Estimated by a model fitted to DFT

- I4/mcm Nb5Ge3(110)/P42/nmc HfO2(100): ML-estimated r²SCAN+rVV10 (remark: this method failed a lab check: work of separation) ideal work of separation 2.2 J m⁻²
- Fm-3m ThP(100)/P63/mmc Ho(10-11): ML-estimated r²SCAN+rVV10 ideal work of separation 1.88 J m⁻²
- P63/mmc Ti3SiC2(0001) on P42/mnm GeO2(101): ML-estimated r²SCAN+rVV10 (remark: this method failed a lab check: work of separation) ideal work of separation 5.72 J m⁻²
- P42/mnm RuO2(100)/I4/mmm Ba2SnO4(001): ML-estimated r²SCAN+rVV10 (remark: this method failed a lab check: work of separation) ideal work of separation 0.55 J m⁻²
- P6/mmm YSi2(11-20)/P4/mmm NbRu(101): ML-estimated r²SCAN+rVV10 ideal work of separation 3.12 J m⁻²
- Pm-3m PrHg(100)/Cm InGa3N4(010) [wurtzite (11-20)]: ML-estimated r²SCAN+rVV10 (remark: this method failed a lab check: work of separation) ideal work of separation 3.08 J m⁻²
- P6/mmm YCo5(0001)/P63/mmc BN(0001): ML-estimated r²SCAN+rVV10 (remark: this method failed a lab check: work of separation) ideal work of separation 0.95 J m⁻²
- Fm-3m Pd(110)/I-42d CuAlTe2(110): ML-estimated r²SCAN+rVV10 (remark: this method failed a lab check: work of separation) ideal work of separation 2.44 J m⁻²